# Values estimated by a neural network for possibly hypothetical materials

ML-DFT (r2SCAN) predicts that La$_2$Pd$_3$AlSn$_4$ [No. 115] has a bulk modulus of 93 GPa.
ML-r²SCAN+rVV10 predicts that 1L-ZrS$_3$/indium (101) has a unrelaxed work of separation of 0.41 J/m².
ML-DFT (r2SCAN) predicts that Th$_2$Si [No. 140] has a shear modulus of 44.3 GPa.
ML-r²SCAN with hybrid band edges gives an a-Pr$_{0.9}$B$_{0.1}$O$_{1.5}$/gallium nitride stack (remark: a learned potential made the glass; this method failed a lab check; 4f levels left out) an electron barrier of 1.62 eV.
ML-DFT (r2SCAN) gives Li$_2$CaMgAl$_2$N$_4$ [No. 2] a shear modulus of 92 GPa.
ML-r²SCAN+rVV10 gives the (103) surface of P2H31C22N5O9 [I4/mmm] an ionization potential of 5.46 eV.
ML-DFT (r2SCAN) gives CaSr$_3$N$_2$H$_2$ [No. 8] a predicted band gap of 2.14 eV.
an ML model of a dielectric-dependent hybrid with spin–orbit coupling predicts that a Ca$_{0.5}$Pb$_{0.5}$Zr$_{0.5}$Ge$_{0.5}$O$_3$/LaAl$_{0.5}$Sc$_{0.5}$O$_3$ heterostructure, pseudomorphic on Ba$_{0.5}$Pb$_{0.5}$TiO$_3$(001) (remark: this method failed a lab check) has a hole barrier from the first layer into the second of 1.05 eV.
ML-HSE06 with spin–orbit coupling predicts that GaAs0.8125P0.1875/In0.25Ga0.75P on AlP0.8125Sb0.1875(001) (remark: this method failed a lab check) has an electron barrier from the first layer into the second of 0.12 eV.
ML-HSE06 with spin–orbit coupling predicts that Al0.3125Ga0.6875As0.75Sb0.25/Zn0.1875Mg0.8125Se on InP(001) (remark: this method failed a lab check) has an electron barrier from the first layer into the second of 0.23 eV.
ML-DFT (r2SCAN) gives MnSi on ZnSe(110) an interface energy of 2.29 J/m².
ML-DFT (r2SCAN) gives Cd on GaAs(001) an interface energy of 0.58 J/m².